amorphous HfO$_{2}$–Ta$_{2}$O$_{5}$–SiO$_{2}$ (93.8 mol% HfO$_{2}$, 3.1 mol% Ta$_{2}$O$_{5}$, 3.1 mol% SiO$_{2}$) / ML-r2SCAN with HSE06's shift (remark: a learned potential made the glass; this method failed a lab check) / predicted Tauc gap 5.25 eV
amorphous Ge$_{7}$Te$_{86}$Se$_{7}$ (at.%) / ML-r2SCAN with HSE06's shift (remark: a learned potential made the glass; this method failed a lab check) / predicted Tauc gap 0.54 eV
amorphous HfO$_{2}$–P$_{2}$O$_{5}$–Al$_{2}$O$_{3}$–SrO (67.1 mol% HfO$_{2}$, 18.4 mol% P$_{2}$O$_{5}$, 8.2 mol% Al$_{2}$O$_{3}$, 6.3 mol% SrO) / ML-r2SCAN with HSE06's shift (remark: a learned potential made the glass; this method failed a lab check) / predicted Tauc gap 6.00 eV
amorphous ZrO$_{2}$–Al$_{2}$O$_{3}$–SiO$_{2}$ (65.5 mol% ZrO$_{2}$, 14.9 mol% Al$_{2}$O$_{3}$, 19.5 mol% SiO$_{2}$) / ML-r2SCAN with HSE06's shift (remark: a learned potential made the glass; this method failed a lab check) / predicted Tauc gap 5.37 eV
amorphous Al$_{2}$O$_{3}$–HfO$_{2}$ (51.5 mol% Al$_{2}$O$_{3}$, 48.5 mol% HfO$_{2}$) / ML-r2SCAN with HSE06's shift (remark: a learned potential made the glass; this method failed a lab check) / predicted Tauc gap 5.87 eV
amorphous Hf79S11Se10 / ML-r2SCAN with HSE06's shift (remark: a learned potential made the glass; this method failed a lab check) / predicted Tauc gap 2.80 eV
amorphous SiO$_{2}$–Bi$_{2}$O$_{3}$ (95.3 mol% SiO$_{2}$, 4.7 mol% Bi$_{2}$O$_{3}$) / ML-r2SCAN with HSE06's shift (remark: a learned potential made the glass; this method failed a lab check) / predicted Tauc gap 5.61 eV
amorphous SiO$_{2}$–B$_{2}$O$_{3}$–Al$_{2}$O$_{3}$ (74.2 mol% SiO$_{2}$, 14.5 mol% B$_{2}$O$_{3}$, 11.3 mol% Al$_{2}$O$_{3}$) / ML-r2SCAN with HSE06's shift (remark: a learned potential made the glass; this method failed a lab check) / predicted Tauc gap 7.31 eV
amorphous Sb39Ga3Se43Te15 / ML-r2SCAN with HSE06's shift (remark: a learned potential made the glass; this method failed a lab check) / predicted Tauc gap 1.10 eV
amorphous Hf42Co29Si29 oxynitride with 15% N / ML-r2SCAN with HSE06's shift (remark: a learned potential made the glass; this method failed a lab check) / predicted Tauc gap 4.14 eV
amorphous Si51Ba44Te5 oxide / ML-r2SCAN with HSE06's shift (remark: a learned potential made the glass; this method failed a lab check) / predicted Tauc gap 5.26 eV
amorphous W$_{0.42}$La$_{0.42}$Ta$_{0.16}$O$_{1.93}$N$_{0.24}$ / ML-r2SCAN with HSE06's shift (remark: a learned potential made the glass; this method failed a lab check) / predicted Tauc gap 3.99 eV
amorphous AlO$_{1.13}$N$_{0.25}$ / ML-r2SCAN with HSE06's shift (remark: a learned potential made the glass; this method failed a lab check) / predicted Tauc gap 4.81 eV
amorphous Ta$_{2}$O$_{5}$–ZrO$_{2}$–Al$_{2}$O$_{3}$ (33.3 mol% Ta$_{2}$O$_{5}$, 45 mol% ZrO$_{2}$, 21.7 mol% Al$_{2}$O$_{3}$) / ML-r2SCAN with HSE06's shift (remark: a learned potential made the glass; this method failed a lab check) / predicted Tauc gap 4.89 eV
amorphous HfO$_{2}$–B$_{2}$O$_{3}$–SiO$_{2}$–La$_{2}$O$_{3}$ (72.7 mol% HfO$_{2}$, 9.1 mol% B$_{2}$O$_{3}$, 13.6 mol% SiO$_{2}$, 4.5 mol% La$_{2}$O$_{3}$) / ML-r2SCAN with HSE06's shift (remark: a learned potential made the glass; this method failed a lab check) / predicted Tauc gap 5.74 eV
amorphous Y38Hf28Si19Al15 oxide / ML-r2SCAN with HSE06's shift (remark: a learned potential made the glass; this method failed a lab check) / predicted Tauc gap 5.83 eV
amorphous Ge$_{7}$As$_{20}$Te$_{73}$ (at.%) / ML-r2SCAN with HSE06's shift (remark: a learned potential made the glass; this method failed a lab check) / predicted Tauc gap 0.64 eV
amorphous B47C34Al19 oxynitride with 32% N / ML-r2SCAN with HSE06's shift (remark: a learned potential made the glass; this method failed a lab check) / predicted Tauc gap 4.65 eV
amorphous Hf58Al32Fe10 oxide / ML-r2SCAN with HSE06's shift (remark: a learned potential made the glass; this method failed a lab check) / predicted Tauc gap 4.65 eV
amorphous Ge11Te59Se30 / ML-r2SCAN with HSE06's shift (remark: a learned potential made the glass; this method failed a lab check) / predicted Tauc gap 0.74 eV
amorphous Hf$_{0.68}$Zr$_{0.32}$O$_{1.17}$N$_{0.55}$ / ML-r2SCAN with HSE06's shift (remark: a learned potential made the glass; this method failed a lab check) / predicted Tauc gap 3.46 eV
amorphous Al$_{2}$O$_{3}$–SiO$_{2}$–Y$_{2}$O$_{3}$ (39 mol% Al$_{2}$O$_{3}$, 52.9 mol% SiO$_{2}$, 8.1 mol% Y$_{2}$O$_{3}$) / ML-r2SCAN with HSE06's shift (remark: a learned potential made the glass; this method failed a lab check) / predicted Tauc gap 6.29 eV
amorphous Ti oxynitride with 65% N / ML-r2SCAN with HSE06's shift (remark: a learned potential made the glass; this method failed a lab check) / predicted Tauc gap 2.78 eV
amorphous Si24Te59S17 / ML-r2SCAN with HSE06's shift (remark: a learned potential made the glass; this method failed a lab check) / predicted Tauc gap 0.94 eV